Within ML-DFT-r2SCAN, Hf3Zn21Mo8N34 (Pmn21) is found to have a Debye-averaged speed of sound of 3.50 km/s.

CsMn4As2Pb2S11 (C2/c) was studied in ML-DFT-r2SCAN, where its Debye-averaged speed of sound equals 2.15 km/s.

Within ML-DFT-r2SCAN, Ge2SeS (Pmn21) is found to have a Debye-averaged speed of sound of 2.44 km/s.

hexagonal B4TiV (No. 191) was studied in ML-DFT-r2SCAN, where its Debye-averaged speed of sound equals 7.23 km/s.

rhombohedral AsNb3O24P6 (No. 146) was studied in ML-DFT-r2SCAN, where its Debye-averaged speed of sound equals 3.54 km/s.

Within ML-DFT-r2SCAN, cubic AgInPaPd (No. 216) is found to have a Debye-averaged speed of sound of 1.70 km/s.

tetragonal Fe2PtY4 (No. 122) was studied in ML-DFT-r2SCAN, where its Debye-averaged speed of sound equals 1.80 km/s.

tetragonal Ca4In5Y (No. 123) was studied in ML-DFT-r2SCAN, where its Debye-averaged speed of sound equals 2.42 km/s.

Within ML-r²SCAN+rVV10, InAsS (P21/c) is found to have a Debye-averaged speed of sound of 2.35 km/s.

Within ML-DFT-r2SCAN, LaAuCuSi2 (P4/nmm) is found to have a Debye-averaged speed of sound of 3.06 km/s.

rhombohedral AlCr2FO6 (No. 146) was studied in ML-r²SCAN+U, where its Debye-averaged speed of sound equals 5.31 km/s.

Within ML-DFT-r2SCAN, tetragonal BiGe3Sc (No. 107) is found to have a Debye-averaged speed of sound of 2.20 km/s.

Hf8Fe3Si8Ru (C2/m) was studied in ML-DFT-r2SCAN, where its Debye-averaged speed of sound equals 3.58 km/s.

Within ML-DFT-r2SCAN, orthorhombic B12H13Mg3O21Sb (No. 23) is found to have a Debye-averaged speed of sound of 3.89 km/s.

hexagonal Al3LaMn2 (No. 191) was studied in ML-DFT-r2SCAN, where its Debye-averaged speed of sound equals 3.99 km/s.

tetragonal Ir2V2Y (No. 139) was studied in ML-DFT-r2SCAN, where its Debye-averaged speed of sound equals 2.69 km/s.

tetragonal B2GeV5 (No. 140) was studied in ML-DFT-r2SCAN, where its Debye-averaged speed of sound equals 5.78 km/s.

tetragonal HfMgNZr2 (No. 123) was studied in ML-DFT-r2SCAN, where its Debye-averaged speed of sound equals 3.49 km/s.

Within ML-r²SCAN+rVV10, Ba2AgInTe5 (Pm) is found to have a Debye-averaged speed of sound of 1.64 km/s.

Within ML-r²SCAN+rVV10, hexagonal Ag3Cl6Ru (No. 176) is found to have a Debye-averaged speed of sound of 1.48 km/s.

monoclinic Bi3Rh2SnSr2 (No. 8) was studied in ML-DFT-r2SCAN, where its Debye-averaged speed of sound equals 1.88 km/s.

Within ML-r²SCAN+rVV10, orthorhombic F5N2Sb (No. 71) is found to have a Debye-averaged speed of sound of 1.92 km/s.

orthorhombic Ge3PdY2 (No. 69) was studied in ML-DFT-r2SCAN, where its Debye-averaged speed of sound equals 3.12 km/s.

Within ML-DFT-r2SCAN, tetragonal CaGa10Hf2Mn6 (No. 123) is found to have a Debye-averaged speed of sound of 3.03 km/s.